ML estimates for real and hypothetical materials (not calculations).

monoclinic CuLaO₂ (space group No. 12) by ML-HSE06 => predicted direct band gap 3.92 eV
tetragonal Br₁₅Cl₅Mn₄Tl₁₂ (space group No. 140) by ML-HSE06 => predicted direct band gap 3.41 eV
YAgW2O8 (space group P-1) by ML-HSE06 => predicted direct band gap 3.21 eV
TaSn3(PO4)6 (space group R3) by ML-r2SCAN => predicted direct band gap 0.50 eV
K2MnSn3O8 (space group R3m) by ML-r2SCAN+U => predicted direct band gap 1.26 eV
C7H6Cl6O6 (space group P-1) by ML-HSE06 => predicted direct band gap 5.42 eV
tetragonal AsCaHMn (space group No. 129) by ML-r2SCAN => predicted direct band gap 0.98 eV
TlSb(CO3)2 (space group R-3) by ML-r2SCAN+U => predicted direct band gap 3.63 eV
C5F8N6OS2 (space group P-1) by ML-r2SCAN+rVV10 => predicted direct band gap 3.55 eV
BaMo2O7 (space group P21) by ML-HSE06 => predicted direct band gap 4.88 eV
LaAcH2O4 (space group P-6m2) by ML-r2SCAN+rVV10 => predicted direct band gap 4.02 eV
triclinic C₁₈H₁₅N₃O₄ (space group No. 2) by ML-r2SCAN => predicted direct band gap 2.42 eV